Machine-learning estimates, not calculations

[ML-estimated r2SCAN+rVV10] orthorhombic PdGe(101) deposited on orthorhombic V₆Si₅(110): work of separation (WoS) = 2.96 J/m²
[ML-estimated r2SCAN+rVV10] orthorhombic PtGe(101) deposited on tetragonal KN₃(100) (remark: this method failed a lab check: work of separation): work of separation (WoS) = 0.59 J/m²
[ML-estimated r2SCAN+rVV10] body-centered tetragonal In(001) deposited on tetragonal TiAl(101): work of separation (WoS) = 2.06 J/m²
[ML-estimated r2SCAN+rVV10] rhombohedral MgTiO₃(0001) deposited on monoclinic CaGa₄O₇(201̄): work of separation (WoS) = 2.26 J/m²
[ML-estimated r2SCAN+rVV10] tetragonal TiAl₃(101) deposited on hexagonal MgTe(101̄0) (remark: this method failed a lab check: work of separation): work of separation (WoS) = 1.19 J/m²
[ML-estimated r2SCAN+rVV10] CsCl-type NdCd(111) deposited on cubic YNiBi(100) (remark: this method failed a lab check: work of separation): work of separation (WoS) = 2.09 J/m²
[ML-estimated r2SCAN+rVV10] orthorhombic PtGe₂(010) deposited on α-Ti₂Se(010): work of separation (WoS) = 2.26 J/m²
[ML-estimated r2SCAN+rVV10] Rh(111)/ScPO₄(100) (remark: this method failed a lab check: a work of adhesion's change between two substrates): interfacial cleavage energy = 0.8 J/m²
[ML-estimated r2SCAN+rVV10] NiAl(110)/Si₂N₂O(010) (remark: this method failed its lab check): interfacial cleavage energy = 1.98 J/m²
[ML-estimated r2SCAN+rVV10] hexagonal NbN(101̄1) deposited on orthorhombic Pt₃Ge₂(001): work of separation (WoS) = 3.08 J/m²
[ML-estimated r2SCAN+rVV10] tetragonal MgF₂(101) deposited on hexagonal BaNiO₃(101̄0): work of separation (WoS) = 0.65 J/m²
[ML-estimated r2SCAN+rVV10] hexagonal Re(0001) deposited on tetragonal YSi₂(101): work of separation (WoS) = 3.65 J/m²
[ML-estimated r2SCAN+rVV10] rhombohedral Sb(011̄5) deposited on rock-salt NaH(100) (remark: this method failed a lab check: work of separation): work of separation (WoS) = 0.29 J/m²
[ML-estimated r2SCAN+rVV10] cubic YZn(100) deposited on tetragonal Cu₂ZnSnSe₄(100) (remark: this method failed a lab check: work of separation): work of separation (WoS) = 3.05 J/m²
[ML-estimated r2SCAN+rVV10] fcc Pt(100) deposited on scheelite-type SrZnF₄(001) (remark: this method failed a lab check: work of separation): work of separation (WoS) = 0.55 J/m²
[ML-estimated r2SCAN+rVV10] γ′-Cu₃Al(100) deposited on hexagonal LaZn₅(112̄1): work of separation (WoS) = 2.74 J/m²
[ML-estimated r2SCAN+rVV10] MAX-phase Ti₂GaN(0001) deposited on cubic Si(111) (remark: this method failed a lab check: work of separation): work of separation (WoS) = 4.08 J/m²
[ML-estimated r2SCAN+rVV10] Pm-3m NdHg(111) on P63/mmc V2GaC(0001): work of separation (WoS) = 3.08 J/m²
[ML-estimated r2SCAN+rVV10] bcc K(100) deposited on cubic Ca(100): work of separation (WoS) = 0.38 J/m²
[ML-estimated r2SCAN+rVV10] Pm-3m Cu3Au(110) on Pbca HfO2(011) (remark: this method failed a lab check: work of separation): work of separation (WoS) = 1.42 J/m²
[ML-estimated r2SCAN+rVV10] C2/m Pt3Si(10-1) on Pmmn RuB2(110): work of separation (WoS) = 3.5 J/m²
[ML-estimated r2SCAN+rVV10] P63/mmc Be(0001) on Cmc21 WP2(111): work of separation (WoS) = 2.49 J/m²
[ML-estimated r2SCAN+rVV10] cubic LaSn₃(110) deposited on L12 VRh₃(110): work of separation (WoS) = 3.51 J/m²
[ML-estimated r2SCAN+rVV10] orthorhombic Ba₂ZnAs₂(010) deposited on L-Mg₂NF(001): work of separation (WoS) = 0.63 J/m²
[ML-estimated r2SCAN+rVV10] cubic SrTl(110) deposited on tetragonal CuGaSe₂(110) (remark: this method failed a lab check: work of separation): work of separation (WoS) = 1.28 J/m²
[ML-estimated r2SCAN+rVV10] Cr(110)/LiCl(110) (remark: this method failed a lab check: a work of adhesion's change between two substrates): interfacial cleavage energy = 0.75 J/m²
[ML-estimated r2SCAN+rVV10] Al(111) on Sr-ended SrSnO3(010) (orthorhombic perovskite structure) (remark: this method failed a lab check: a work of adhesion's change between two substrates): interfacial cleavage energy = 1.28 J/m²
[ML-estimated r2SCAN+rVV10] cubic TlBr(110) deposited on monoclinic ZrSe₃(001): work of separation (WoS) = 0.35 J/m²
[ML-estimated r2SCAN+rVV10] orthorhombic CuTe(001) deposited on C40 NbGe₂(101̄0): work of separation (WoS) = 1.18 J/m²
[ML-estimated r2SCAN+rVV10] P6/mmm Li3N(10-10) on I4/mmm Tb2O2Te(102): work of separation (WoS) = 1.26 J/m²
[ML-estimated r2SCAN+rVV10] cubic RbBr(110) deposited on cubic Sc₂O₃(110): work of separation (WoS) = 0.54 J/m²
[ML-estimated r2SCAN+rVV10] hexagonal Hf₅Ge₃(101̄0) deposited on mullite-type Bi₂Al₄O₉(010) (remark: this method failed a lab check: work of separation): work of separation (WoS) = 2.86 J/m²